According to ML-r²SCAN, KPbAs3S6 in No. 43 has a mh* along c of 2.51 mₑ.
At the ML-r²SCAN level, K7La7Mn3Ge2O31 in No. 57 shows a mh* along c of 6.5 mₑ.
According to ML-r²SCAN, Pb2TiO4 in No. 135 has a mh* along c of 1.03 mₑ.
According to ML-r2SCAN+rVV10, Y7BiP8O32 in No. 73 has a mh* along c of 9.8 mₑ.
At the ML-r2SCAN+U level, Ra2LaMoO6 in No. 71 shows a mh* along c of 5.1 mₑ.
At the ML-r2SCAN+rVV10 level, K3AgTe2 in No. 13 shows a mh* along c of 2.65 mₑ.
According to ML-r²SCAN, CsGaW2O8 in No. 164 has a mh* along c of 6.0 mₑ.
At the ML-r²SCAN level, LiLaGaNbN4 in No. 33 shows a mh* along c of 2.50 mₑ.
At the ML-r²SCAN level, Gd(SO4)(OH) in No. 14 shows a mh* along c of 5.5 mₑ.
According to ML-r²SCAN, MgZnTe2 in Pna21 has a mh* along c of 1.22 mₑ.
According to ML-r2SCAN+rVV10, Ra20Te15Se3S2 in Aem2 has a mh* along c of 1.48 mₑ.
According to ML-r2SCAN+rVV10, In2AlAsP2 in No. 36 has a mh* along c of 0.84 mₑ.
At the ML-r2SCAN+rVV10 level, Li2AgBr2Cl in Cmc21 shows a mh* along c of 4.1 mₑ.
At the ML-r2SCAN+rVV10 level, Ba3Ca3HfS8 in No. 166 shows a mh* along c of 1.35 mₑ.
According to ML-r²SCAN, La2SmTaO7 in Cmcm has a mh* along c of 2.92 mₑ.
At the ML-r2SCAN+rVV10 level, ordered Cs0.5Rb0.5I in No. 21 shows a mh* along c of 2.17 mₑ.
According to ML-r²SCAN, LiSb3F10 in No. 173 has a mh* along c of 4.4 mₑ.
At the ML-r2SCAN+U level, STiGeO6 in No. 63 shows a mh* along c of 2.63 mₑ.
At the ML-r²SCAN level, Na3Y2(BO3)3 in No. 38 shows a mh* along c of 5.4 mₑ.
At the ML-r²SCAN level, Rb3As5O9 in No. 157 shows a mh* along c of 5.8 mₑ.
At the ML-r2SCAN+rVV10 level, MgGeSe2 in No. 33 shows a mh* along c of 0.90 mₑ.
According to ML-r2SCAN+U, CrSiGeO6 in No. 102 has a mh* along c of 3.1 mₑ.
According to ML-r2SCAN+rVV10, ZnCdOSe in No. 186 has a mh* along c of 6.1 mₑ.
At the ML-r²SCAN level, K3NiRh3S8 in No. 166 shows a mh* along c of 6.5 mₑ.
According to ML-r²SCAN, Na4U3PaN8 in R-3m has a mh* along c of 39 mₑ.
At the ML-r²SCAN level, K3Gd3PbO8 in R-3m shows a mh* along c of 10.9 mₑ.
At the ML-r2SCAN+rVV10 level, KScGeTe3 in No. 11 shows a mh* along c of 2.71 mₑ.
According to ML-r2SCAN+rVV10, Ag3VSe2S2 in No. 35 has a mh* along c of 0.78 mₑ.
According to ML-r²SCAN, La4Cu4O4Te3Sn in No. 99 has a mh* along c of 4.1 mₑ.
According to ML-r²SCAN, Sr6Ba(CN2)2N3 in No. 18 has a mh* along c of 5.2 mₑ.
At the ML-r2SCAN+rVV10 level, BiCu2GaSe4 in No. 121 shows a mh* along c of 1.86 mₑ.
According to ML-r²SCAN, ordered BaSr1.5Ca0.5MgSi2O8 in No. 6 has a mh* along c of 4.0 mₑ.